Estimated by a model fitted to DFT

We ran estimated HSE06 on Ag interstitial, q = +2 in La2O3 (hexagonal) and found that its hopping barrier for long-range diffusion is 1.01 eV.
When the B_C-Mg_C complex in 4H-SiC is calculated with ML-HSE06, the binding energy of the complex formed via B_C(-1) + Mg_C(+2) → B_C–Mg_C(+1) is 1.46 eV.
We ran ML-predicted HSE06 on La at a site normally held by Al and one Sr atom in place of a host Al atom on neighbouring sites in wurtzite AlN (remark: shallow levels aren't counted) and found that its ε(0/-1) − E_V is 1.37 eV.
We ran estimated HSE06 on a complex of a Fe_In substitution and a sodium atom at an interstitial site in crystalline InGaZnO4, with Ga and Zn ordered in rows and found that its binding energy (positive if they attract) (Fermi level at the valence band's top) is -0.23 eV.
When a defect pair of vanadium in an interstitial position and an indium substitutional on gallium in β-Ga₂O₃ is calculated with ML-predicted HSE06, the binding energy (isolated defects minus complex) for In_Ga[0] + vanadiumᵢ[1+] -> (In_Ga–vanadiumᵢ)[1+] is 0.09 eV.
We ran surrogate HSE06 on a C_i interstitial beside a Ga atom occupying a C site in diamond (C) and found that its fixed-charge binding energy (q = +3) is 4.37 eV.
When the Te-on-O substitution immediately neighbouring one Zr atom in place of a host Hf atom in monoclinic HfO2 is calculated with estimated HSE06 (remark: shallow levels aren't counted), the thermodynamic +4/+2 level above the valence band is 1.31 eV.
When a Re substitutional on Ga complexed with an interstitial vanadium atom in GaN (gallium nitride) is calculated with estimated HSE (remark: shallow levels aren't counted), the transition level above valence band (+3/+2) is 1.26 eV.